Estimated by a model fitted to DFT

θ-Al2O3 (space group C2/m), Fe_Al–H_i center | ML-predicted HSE06 hybrid DFT | binding energy (positive if they attract) (Fe_Al(-1) + H_i(-1) → Fe_Al–H_i(-2)): -0.14 eV
TiO2 (space group P42/mnm), interstitial Fe diffusion, rutile, triply positive | estimated r2SCAN meta-GGA | migration barrier: 1.25 eV
AlAs, B_Al–La_Al center | ML-predicted HSE06 hybrid DFT | binding energy (positive if they attract) (between neutral defects): 0.31 eV
ordered Hf0.5Zr0.5O2 (space group Pc), S_O–Te_O center, atomically ordered alloy | estimated HSE06 hybrid DFT | binding energy (positive if they attract) (S_O(+2) + Te_O(0) → S_O–Te_O(+2)): 1.29 eV
m-ZrO2, N_O–W_Zr center | estimated HSE06 hybrid DFT | binding energy (positive if they attract) (N_O(-1) + W_Zr(-1) → N_O–W_Zr(-2)): -0.08 eV
Si, Fe_i–Li_i center | ML-predicted HSE06 hybrid DFT | binding energy (positive if they attract) (between neutral defects): 0.17 eV
ZnSe, migration of the Si_Zn–v_Zn pair, net charge 0 | estimated r2SCAN meta-GGA | migration barrier: 1.94 eV
low quartz (SiO2), Mg_Si–Na_i center | estimated HSE06 hybrid DFT (remark: shallow levels aren't counted) | transition level above valence band (0/-1): 2.1 eV
zircon-type HfSiO4, Ag_Hf–Mn_Hf center | ML-predicted HSE06 hybrid DFT | binding energy (positive if they attract) (Ag_Hf(-3) + Mn_Hf(0) → Ag_Hf–Mn_Hf(-3)): 0.26 eV
beta-Si3N4 (space group P63/m), interstitial Be next to interstitial Cr | ML-HSE06 hybrid DFT | binding energy (positive if they attract) (between neutral defects): 1.49 eV
monoclinic HfO2 (space group P21/c), O_Hf–Si_Hf center | ML-predicted HSE06 hybrid DFT (remark: shallow levels aren't counted) | transition level above valence band (-2/-3): 4.35 eV
c-BN, Ga_B–Ta_B center | surrogate HSE06 hybrid DFT (remark: shallow levels aren't counted) | transition level above valence band (-1/-2): 5.55 eV
ZnTe, interstitial Sn diffusion, doubly positive | surrogate HSE06 hybrid DFT | migration barrier: 1.07 eV
4H-SiC (space group P63mc), Sr on Si's site next to interstitial F | surrogate HSE06 hybrid DFT (remark: shallow levels aren't counted) | transition level above valence band (+1/0): 0.99 eV
wurtzite GaN (space group P63mc), Hf on Ga's site next to interstitial O | ML-HSE06 hybrid DFT (remark: shallow levels aren't counted) | transition level above valence band (+1/-1): 2.08 eV
tetragonal SnO, Al_Sn–Ge_Sn center | estimated HSE06 hybrid DFT (remark: shallow levels aren't counted) | transition level above valence band (0/-1): 0.34 eV
alpha-quartz GeO2 (space group P3121), Li on Ge's site next to a vacancy of Ge | ML-predicted HSE06 hybrid DFT | binding energy (positive if they attract) (Fermi level at the conduction band's bottom): -3.93 eV
2H-MoS2 (space group P63/mmc), In_Mo–Zr_Mo center | ML-HSE06 hybrid DFT (remark: shallow levels aren't counted) | transition level above valence band (-2/-3): 0.57 eV
bixbyite In2O3, As_O–Be_In center | estimated HSE06 hybrid DFT | binding energy (positive if they attract) (As_O(+5) + Be_In(0) → As_O–Be_In(+5)): 3.3 eV
CdTe, Ca_Cd–O_i center | surrogate HSE06 hybrid DFT (remark: shallow levels aren't counted) | transition level above valence band (+1/0): 0.02 eV
cubic BAs, Sb_B–B_i center | ML-HSE06 hybrid DFT | binding energy (positive if they attract) (Fermi level at the conduction band's bottom): 1.01 eV
beta-Ga2O3, Zn_Ga–F_i center | ML-estimated HSE06 hybrid DFT | binding energy (positive if they attract) (Fermi level at the conduction band's bottom): -0.21 eV
cubic Y2O3 (space group Ia-3), Ga_Y–C_i center | ML-estimated HSE06 hybrid DFT | binding energy (positive if they attract) (Ga_Y(0) + C_i(+1) → Ga_Y–C_i(+1)): 1.29 eV
ZnS (space group F-43m), interstitial Re diffusion, zinc-blende, singly negative | ML-predicted HSE06 hybrid DFT | migration barrier: 1.23 eV
zinc-blende SiGe (space group F-43m), P on Ge's site next to interstitial Ni, an ordered alloy | surrogate HSE06 hybrid DFT | binding energy (positive if they attract) (between neutral defects): 0.13 eV
GaAs, Zn_Ga–F_i center | ML-predicted HSE06 hybrid DFT | binding energy (positive if they attract) (Zn_Ga(-1) + F_i(-1) → Zn_Ga–F_i(-2)): -0.35 eV
Ta (space group Im-3m), migration of the B_Ta–v_Ta pair, bcc | ML-estimated r2SCAN meta-GGA | migration barrier: 1.23 eV
ZnO, Ca_Zn–Si_Zn center | ML-estimated HSE06 hybrid DFT | binding energy (positive if they attract) (Ca_Zn(0) + Si_Zn(+2) → Ca_Zn–Si_Zn(+2)): 0.14 eV
rutile SnO2, As_O–Mg_Sn center | estimated HSE06 hybrid DFT | binding energy (positive if they attract) (As_O(0) + Mg_Sn(-2) → As_O–Mg_Sn(-2)): 0.51 eV
ordered In0.5Ga0.5As (space group P-4m2), interstitial Mo diffusion, ordered zinc-blende, net charge 0 | ML-estimated r2SCAN meta-GGA | migration barrier: 0.73 eV
ZrN (space group Fm-3m), Pd migration by the vacancy mechanism, rock-salt, on N's site, paired with a vacancy of N | estimated r2SCAN meta-GGA | migration barrier: 3.55 eV
tungstenite (WS2) (space group P63/mmc), Al_W–v_W center | surrogate HSE06 hybrid DFT (remark: shallow levels aren't counted) | transition level above valence band (-2/-3): 0.86 eV